Hf5In5Ga2Fe7Ru (Cmmm) by ML-r²SCAN → lowest energy among non-FM spin configurations, referenced to FM -36 meV per magnetic atom